Fe₂La (#227) / ML-r2SCAN meta-GGA / modulus of elasticity in tension 47.2 GPa
Ba₄Pt (#221) / ML-r2SCAN meta-GGA / ħω_p (intraband, unscreened) 2.48 eV
Cr₃Rh₁₂Sb (#82) / ML-r2SCAN meta-GGA / N(EF) including spin-orbit coupling 0.90 per eV per atom
AgAl₅S₄Se₄ (#111) / ML-r2SCAN meta-GGA / energy separation between the two lowest conduction bands 0.17 eV